Surrogate-model predictions

Formula; Functional; Remark; Work of separation [J/m²]
CuAu(101) on SrCaSi(100); estimated r2SCAN+rVV10; this method failed a lab check: work of separation; 1.7
WB(001) on Ni3Se2(10-11); estimated r2SCAN+rVV10; -; 1.8